Estimated by a model fitted to DFT

We ran ML-predicted r²SCAN+rVV10 on a film of CuScS₂(11-20) on Nd₂O₃(0001) and found that its interfacial work of separation is 1.13 J/m2.
When V(110) on MoN-ended MoN(11−20) (δ-MoN structure) is calculated with ML-predicted r²SCAN+rVV10 (remark: this method has passed no lab check, and failed one on pairs that react), the interfacial work of separation is 5.26 J/m2.
We ran ML-predicted r²SCAN+rVV10 on a film of TiC(100) on ZnF₂(100) (remark: this method failed a lab check: work of separation) and found that its interfacial work of separation is 1.37 J/m2.
When a film of MgB₂(0001) on IrP₃(110) is calculated with ML-predicted r²SCAN+rVV10 (remark: this method failed a lab check: work of separation), the interfacial work of separation is 2.71 J/m2.